Approximate values from a learned model for materials that may not exist:

When LaZrGa3 [Cmcm] is calculated with ML-DFT-r2SCAN, the ω_p is 2.87 eV.